Estimates, from a fitted model

# ML-estimated index of refraction; ML-estimated average atomic volume [Å³/atom]
CdSc2Zr2O8: 2.1, 12.17
CdCl2O6: 1.6, 15.20
RuCs2Cl6: 1.9, 29.6
Sr2Si3Bi2O11: 1.9, 14.03
Br3H4LiO2Zn: 1.7, 16.44
LaBeHCO5: 1.7, 10.61
Cs8GeN2F6: 1.7, 28.1
Zn2Mg5Cs3F17: 1.4, 14.43
LaO8V2Y: 2.0, 13.98
Gd2Ti5O13: 2.3, 11.69
HAuS2O8: 1.8, 13.15
NaCaBr3: 1.7, 30.2
Cd2K2Se3O12: 1.7, 15.33
I4/m Ba1.98Ca0.02TbNbCe0.018O6.036: 2.1, 15.16
Lu0.93Nd0.07VO4: 2.0, 13.05
MnCs2F4: 1.5, 20.1
La4SrO7: 2.0, 16.63
Mo3ZnSe5S3: 3.4, 20.1
Eu2GeO4: 2.0, 15.55
SnZnCuO4: 2.1, 11.38
SrZnSi2O6: 1.7, 11.88
Zn0.8381Hg0.1479Bi0.259Te0.755: 3.4, 28.9
CaSr3PtO6: 2.0, 14.21
NiF: 1.9, 10.88
Mo3Mg2K2O12: 1.7, 15.92
Ho2Eu(SeO4)2(TeO3)2: 1.9, 14.32